SrS [Fm$\bar{3}$m, #225], P replacing S, at the defect's most favorable μ limit | ML-r2SCAN+rVV10 with HSE06 band edges (remark: further charges may be stable) | formation energy with the Fermi level at midgap: 0.97 eV